Machine-learning estimates, not calculations

We ran ML-r²SCAN+rVV10 on LaOF (101) on top of rhombohedral MoS$_{2}$ (0001) and found that its ideal work of separation (W$_{sep}$) is 0.4 J m-2. We ran ML-r²SCAN+rVV10 on Im-3m Fe(110) on P2/c InTaO4(110) (remark: this method failed a lab check: work of separation) and found that its ideal work of separation (W$_{sep}$) is 1.84 J m-2.